# Values estimated by a neural network (not first-principles results)

1. Ba₂Pd₃Al₄Mg [P-4m2]: ML-r²SCAN real part of the dielectric function at 633 nm -10.6
2. Ba₃ScPa₂O₉ [P-3m1]: ML-r²SCAN real part of the dielectric function at 633 nm 3.1
3. Pd2PtS [Cmcm]: ML-r²SCAN real part of the dielectric function at 633 nm -2.4
4. Sr₂CaGdB₂Pt₇ [P4/mmm]: ML-r²SCAN real part of the dielectric function at 633 nm -5.4